Neural-network predictions:

With ML-r2SCAN, we obtain for monoclinic tantalum molybdenum tin carbide Ta4Mo2Sn3C3 (C2/c) a resistivity–mean free path product (ρλ) of 15 ×10⁻¹⁶ Ω m².
Calculations on tetragonal Nd-Mg-Zn compound Nd2MgZn2 (P4/mbm) with ML-r2SCAN yield a resistivity–mean free path product (ρλ) of 19 ×10⁻¹⁶ Ω m².
Calculations on tetragonal Zn10Co4NiPdRu4 (I4/mmm) with ML-r2SCAN yield a resistivity–mean free path product (ρλ) of 14 ×10⁻¹⁶ Ω m².
Calculations on tetragonal Ti-Pt-Al compound TiPt5Al (P4/mmm) with ML-r2SCAN yield a resistivity–mean free path product (ρλ) of 18 ×10⁻¹⁶ Ω m².